# Learned estimates of DFT results for known or invented materials (not first-principles results)

TaCr2 on ZnTe(110)
functional: ML-r²SCAN
interface energy: 1.36 J m-2

RuGe(100)/CuInO<sub>2</sub>(01-12)
functional: ML-r2SCAN+rVV10 with HSE06 band edges
VBO (film − the substrate): 0.95 eV

BaMn(PO4)F2 (space group P21/c)
functional: ML-r2SCAN+U+rVV10
electron effective mass: 10.4 m₀

NiRbCs<sub>2</sub>Cl<sub>6</sub> (space group P4/mmm)
functional: ML-HSE06
predicted band gap: 0.90 eV

film of Ta(100) on Cu<sub>2</sub>HgSiTe<sub>4</sub>(001)
functional: ML-r2SCAN+rVV10
remark: this method failed a lab check
work of separation (WoS): 2.92 J m-2

(013)-oriented La<sub>2</sub>Se<sub>3</sub> surface (space group Pnma)
functional: ML-r²SCAN
valence band maximum below the vacuum level: 5.15 eV

Ca(001) on top of Pb-terminated PbTiO<sub>3</sub>(100)
functional: ML-r2SCAN+rVV10
remark: this method failed a lab check
interfacial cleavage energy: 1.25 J m-2

crystalline MoN electrode on a-SiO<sub>2</sub>
functional: ML-r²SCAN
remark: a learned potential made the glass; this method failed a lab check
effective work function of the metal on the dielectric: 4.04 eV

aluminum hafnium silicon oxide glass (Al<sub>0.62</sub>Hf<sub>0.22</sub>Si<sub>0.16</sub>O<sub>1.69</sub>)
functional: ML-r2SCAN+rVV10
remark: a learned potential made the glass
modulus of elasticity: 137 GPa

Mg<sub>4</sub>CaTe<sub>5</sub> (space group P6<sub>3</sub>/mmc), antisite tellurium on the magnesium sublattice (Te<sub>Mg</sub>)
functional: ML-DD-RSH-CAM
remark: further charges may be stable
(+/0) defect level above the top of the valence band: 0.51 eV

lanthanum aluminum tantalum titanium oxide glass (La<sub>0.34</sub>Al<sub>0.32</sub>Ta<sub>0.26</sub>Ti<sub>0.08</sub>O<sub>1.8</sub>)
functional: ML-r²SCAN
remark: a learned potential made the glass
predicted E<sub>g</sub> (with band tails): 3.80 eV

Hf<sub>7</sub>Ba<sub>2</sub>O<sub>16</sub> (space group R-3)
functional: ML-r²SCAN
hole effective mass m<sub>h</sub>*: 3.5 m₀

amorphous Si72N28 oxide
functional: ML-r2SCAN+rVV10
remark: a learned potential made the glass
density: 2.55 g/cm^3

ZnBe2O3 (space group Cmc21)
functional: ML-DD-RSH-CAM
predicted band gap: 7.67 eV

(100)-oriented Zn<sub>2</sub>Nd<sub>2</sub>O<sub>5</sub> surface (space group Pnma)
functional: ML-r²SCAN
remark: 4f levels left out
valence band maximum below the vacuum level: 5.07 eV

Zr<sub>2</sub>CuO<sub>5</sub> (space group P-1), native oxygen interstitial (O<sub>i</sub>)
functional: ML-r2SCAN with HSE06 band edges
remark: further charges may be stable
(0/-) defect level above the top of the valence band: 1.53 eV

Te8Cu (space group I4/mmm)
functional: ML-r²SCAN
predicted band gap: 0.00 eV

V<sub>3</sub>Pt/β-Ga<sub>2</sub>O<sub>3</sub>(-201) interface
functional: ML-r²SCAN
interface energy: -0.15 J m-2

crystalline Ni<sub>3</sub>W electrode on a-HfO<sub>2</sub>, with 4.5 O/nm² at the interface
functional: ML-r²SCAN
remark: a learned potential made the glass; this method failed a lab check
effective work function of the metal on the dielectric: 4.76 eV

Na2B4O7 (space group I41cd), Na on B's site, in the growth that favours it most
functional: ML-r2SCAN with HSE06 band edges
remark: further charges may be stable
defect formation energy E^f for a mid-gap Fermi level: 2.17 eV

ordered Ba<sub>0.5</sub>Sr<sub>0.25</sub>Ca<sub>0.25</sub> (space group F-43m)
functional: ML-r²SCAN
predicted band gap: 0.00 eV

Cs4RbK3H8 (space group R-3m), (10-14) surface, from the bulk band edges
functional: ML-r²SCAN
valence band maximum below the vacuum level: 3.24 eV

KSiF<sub>5</sub> (space group C222)
functional: ML-r²SCAN
ε<sub>s</sub>: 4.69

Pd<sub>4</sub>Ca<sub>3</sub>Si<sub>4</sub> (space group I-43m)
functional: ML-r²SCAN
unscreened plasma frequency: 3.31 eV

P63/mmc MnBi(10-10) on P212121 BaSiO3(001)
functional: ML-r2SCAN+rVV10 with HSE06 band edges
remark: this method failed a lab check
n-type SBH: 2.49 eV

La<sub>6</sub>Sb<sub>3</sub>P<sub>2</sub>Te (space group C2/m)
functional: ML-PBEsol+SOC
electrical resistivity at 300 K: 31.8 μΩ-cm

SO3 (space group R-3c)
functional: ML-evGW0
predicted band gap: 5.14 eV

Pt<sub>4</sub>BaB<sub>4</sub> (space group I4/m)
functional: ML-r2SCAN, quasi-harmonic to first order
average linear CTE at 300 K (r2SCAN): 7.8 ppm/K

CuCa<sub>3</sub>SrO<sub>5</sub> (space group Cm)
functional: ML-HSE06
predicted band gap: 3.32 eV

(001)-oriented Au<sub>3</sub>Ca<sub>2</sub>Si surface (space group Cm)
functional: ML-r²SCAN
work function φ: 3.12 eV

RbLuS<sub>2</sub>(10-14)/AlAs(100)
functional: ML-r2SCAN+rVV10 with HSE06 band edges
VBO (film − the substrate): -1.39 eV

I4/mmm MoSi2(110) on P-3m1 Ge2Sb2Te5(0001), fit 2
functional: ML-r2SCAN+rVV10
remark: this method failed a lab check
work of separation (WoS): 0.95 J m-2